Machine-learning estimates, not calculations

surrogate hybrid DFT (HSE06) predicts that In on Hf's site next to Sc on Hf's site in HfO2 in Pca21 (remark: shallow levels aren't counted) has a transition level (0/-2) above E_v of 1.14 eV.
ML-predicted hybrid DFT (HSE06) predicts that Na on Zn's site next to Te on O's site in wurtzite ZnO in P63mc (remark: shallow levels aren't counted) has a transition level (+3/+1) above E_v of 0.61 eV.
ML-hybrid DFT (HSE06) gives a Pd-for-Si substitution neighboring a vanadium-for-Si substitution in 4H-SiC (remark: shallow levels aren't counted) a donor level (+1/0) above E_v of 0.63 eV.
ML-hybrid DFT (HSE06) gives a Ga_{N}-Li_{i} pair in c-BN (remark: shallow levels aren't counted) a donor level (+1/0) above E_v of 2.26 eV.
ML-predicted hybrid DFT (HSE06) predicts that a La_{Hf}-Mn_{Zr} pair in ordered Hf0.5Zr0.5O2 in Pc, no. 7 (atomically ordered alloy) (remark: shallow levels aren't counted) has a donor level (+1/0) above E_v of 0.89 eV.
surrogate hybrid DFT (HSE06) gives a Cl_{O}-F_{i} pair in wurtzite BeO (remark: shallow levels aren't counted) a donor level (+1/0) above E_v of 1.7 eV.
ML-predicted hybrid DFT (HSE06) predicts that a Sb_{Sn}-Si_{Sn} pair in rutile SnO2 (remark: shallow levels aren't counted) has a double donor level (+2/+1) above E_v of 0.16 eV.
ML-estimated hybrid DFT (HSE06) predicts that As on Ca's site next to N on F's site in CaF2 in Fm-3m (remark: shallow levels aren't counted) has a double donor level (+2/+1) above E_v of 2.71 eV.
ML-predicted hybrid DFT (HSE06) gives a Lu_{Zr}-O_{i} pair in monoclinic ZrO2 in P2_1/c, no. 14 (remark: shallow levels aren't counted) a transition level (+1/-1) above E_v of 1.23 eV.
estimated hybrid DFT (HSE06) predicts that an As_{O}-Ni_{i} pair in bixbyite In2O3 in Ia-3, no. 206 (remark: shallow levels aren't counted) has a transition level (+7/+5) above E_v of 0.61 eV.
ML-hybrid DFT (HSE06) predicts that a Be_{Zn}-Lu_{Zn} pair in sphalerite ZnTe (remark: shallow levels aren't counted) has a transition level (+1/-1) above E_v of 2.16 eV.
ML-hybrid DFT (HSE06) gives a Sb_{Al}-F_{i} pair in alpha-Al2O3 (remark: shallow levels aren't counted) a transition level (+1/-1) above E_v of 4.93 eV.
ML-hybrid DFT (HSE06) gives a F_{S}-Co_{i} pair in zinc-blende ZnS in F-43m, no. 216 (remark: shallow levels aren't counted) a triple donor level (+3/+2) above E_v of 0.1 eV.
surrogate hybrid DFT (HSE06) predicts that a F_{i}-Mn_{i} pair in diamond cubic Si in Fd-3m, no. 227 (remark: shallow levels aren't counted) has a double donor level (+2/+1) above E_v of 0.09 eV.
ML-hybrid DFT (HSE06) predicts that Ca on C's site next to interstitial N in C in Fd-3m (remark: shallow levels aren't counted) has a double donor level (+2/+1) above E_v of 0.32 eV.
ML-predicted hybrid DFT (HSE06) predicts that Cu on O's site next to Hf on Cu's site in Cu2O in Pn-3m (remark: shallow levels aren't counted) has a triple donor level (+3/+2) above E_v of 0.21 eV.
surrogate hybrid DFT (HSE06) predicts that Sn on Si's site next to interstitial Fe in Si2N2O in Cmc21 (remark: shallow levels aren't counted) has an acceptor level (0/-1) above E_v of 4.59 eV.
ML-hybrid DFT (HSE06) gives a Ge_{Mg}-Zr_{Mg} pair in periclase (MgO) (remark: shallow levels aren't counted) a double acceptor level (-1/-2) above E_v of 6.11 eV.
surrogate hybrid DFT (HSE06) gives an Y_{Ge}-Cu_{i} pair in argutite (GeO2) (remark: shallow levels aren't counted) a donor level (+1/0) above E_v of 2.18 eV.
ML-estimated hybrid DFT (HSE06) predicts that a La_{Ti}-Ta_{Ti} pair in anatase TiO2 in I4_1/amd, no. 141 (remark: shallow levels aren't counted) has a donor level (+1/0) above E_v of 0.96 eV.
estimated hybrid DFT (HSE06) predicts that a Nb_{Y}-Sn_{Y} pair in C-type Y2O3 (remark: shallow levels aren't counted) has a double acceptor level (-1/-2) above E_v of 5.21 eV.
ML-predicted hybrid DFT (HSE06) gives a B_{Cd}-Fe_{i} pair in zinc-blende CdTe (remark: shallow levels aren't counted) a double donor level (+2/+1) above E_v of 0.65 eV.
ML-predicted hybrid DFT (HSE06) gives a Mn_{i}-O_{i} pair in beta-Ga2O3 in C2/m, no. 12 (remark: shallow levels aren't counted) an acceptor level (0/-1) above E_v of 3.44 eV.
surrogate hybrid DFT (HSE06) gives a Fe_{La}-Be_{i} pair in hexagonal La2O3 (remark: shallow levels aren't counted) a triple donor level (+3/+2) above E_v of 0.73 eV.